Output of a DFT surrogate (not simulated directly):

ML-r2SCAN with HSE06 band edges gives Ti on Ge's site in Ba2Ge (space group Pnma) (remark: further charges may be stable) a transition level above valence band (+1/0) of 0.1 eV.

ML-hybrid DFT (HSE06) gives an oxygen substitutional on bismuth in rhombohedral bismuth triiodide (BiI3) (space group R-3) (remark: further charges may be stable) a transition level above valence band (+1/0) of 0.9 eV.

ML-r2SCAN with HSE06 band edges gives a tin-on-cadmium antisite in tetragonal cadmium tin arsenide (CdSnAs2) (space group I-42d) (remark: further charges may be stable) a transition level above valence band (+1/0) of 0.4 eV.

ML-r2SCAN with HSE06 band edges gives a titanium self-interstitial in monoclinic lithium titanium nitride (LiTi2N3) (space group C2/c) (remark: further charges may be stable) a transition level above valence band (+1/0) of 1.5 eV.

ML-r2SCAN with HSE06 band edges gives interstitial O in BaLa2CuO5 (space group I4cm) (remark: further charges may be stable) a transition level above valence band (+1/0) of 0.5 eV.

ML-hybrid DFT (HSE06) predicts that an indium-on-manganese antisite in orthorhombic manganese scandium indium sulfide (MnScInS3) (space group Pnma) (remark: further charges may be stable) has a transition level above valence band (+1/0) of 0.7 eV.

ML-hybrid DFT (HSE06) gives a carbon substitutional on sulfur in monoclinic strontium indium sulfide (Sr3In2S6) (space group C2/c) (remark: further charges may be stable) a transition level above valence band (+1/0) of 1.8 eV.

ML-r2SCAN with HSE06 band edges predicts that a promethium substitutional on zinc in monoclinic silver zinc fluoride (Ag2Zn3F8) (space group C2/m) (remark: further charges may be stable; 4f levels left out) has a transition level above valence band (+1/0) of 3.4 eV.

ML-r2SCAN with HSE06 band edges gives C on N's site in Ca3VN3 (space group Cmcm) (remark: further charges may be stable) a transition level above valence band (+1/0) of 0.2 eV.

ML-r2SCAN with HSE06 band edges predicts that a lanthanum substitutional on barium in hexagonal barium oxide (BaO) (space group P63/mmc) (remark: further charges may be stable) has a transition level above valence band (+1/0) of 3.8 eV.

ML-DD-RSH-CAM gives Sn vacancy in HfSnTe3 (space group Pnma) (remark: further charges may be stable) a transition level above valence band (+1/0) of 0.0 eV.

ML-hybrid DFT (HSE06) gives an interstitial hydrogen atom in cubic Na3SbO3 (space group I-43m) (remark: further charges may be stable) a transition level above valence band (+1/0) of 2.3 eV.

ML-DD-RSH-CAM predicts that a silicon substitutional on aluminum in orthorhombic aluminum tetraoxycarbide (Al4CO4) (space group Cmc21) (remark: further charges may be stable) has a transition level above valence band (+1/0) of 5.8 eV.

ML-r2SCAN+rVV10 with HSE06 band edges predicts that a chlorine substitutional on sulfur in hexagonal tungsten disulfide (WS2) (space group P63/mmc) (remark: further charges may be stable) has a transition level above valence band (+1/0) of 1.1 eV.

ML-hybrid DFT (HSE06) gives a silicon vacancy defect in orthorhombic Ba4CaSi2N6 (space group Fddd) (remark: further charges may be stable) a transition level above valence band (+1/0) of 1.6 eV.

ML-r2SCAN with HSE06 band edges gives a scandium-on-zinc antisite in ZnSc2O4 spinel (remark: further charges may be stable) a transition level above valence band (+1/0) of 4.9 eV.

ML-r2SCAN+rVV10 with HSE06 band edges gives a vanadium vacancy defect in orthorhombic Li3VSe2S2 (space group Cmm2) (remark: further charges may be stable) a transition level above valence band (+1/0) of 1.2 eV.

ML-r2SCAN with HSE06 band edges predicts that Zn vacancy in Ba2Mn3ZnW2O14 (space group Cmc21) (remark: further charges may be stable) has a transition level above valence band (+1/0) of 0.7 eV.

ML-r2SCAN with HSE06 band edges predicts that an oxygen vacancy defect in triclinic lanthanum hafnate (La2Hf2O7) (space group P-1) (remark: further charges may be stable) has a transition level above valence band (+1/0) of 4.3 eV.

ML-DD-RSH-CAM predicts that As vacancy in IrAsS (space group Pbca) (remark: further charges may be stable) has a transition level above valence band (+1/0) of 0.9 eV.

ML-hybrid DFT (HSE06) predicts that an interstitial hydrogen atom in monoclinic strontium lead tin oxide (Sr2PbSnO6) (space group P21/c) (remark: further charges may be stable) has a transition level above valence band (+1/0) of 2.4 eV.

ML-hybrid DFT (HSE06) predicts that an antimony substitutional on tin in orthorhombic SrCaSn intermetallic (space group Pnma) (remark: further charges may be stable) has a transition level above valence band (+1/0) of 0.7 eV.

ML-DD-RSH-CAM predicts that a chlorine substitutional on oxygen in antiperovskite K3OI (remark: further charges may be stable) has a transition level above valence band (+1/0) of 3.7 eV.

ML-hybrid DFT (HSE06) gives a platinum substitutional on arsenic in orthorhombic silicon diarsenide (SiAs2) (space group Pbam) (remark: further charges may be stable) a transition level above valence band (+1/0) of 0.3 eV.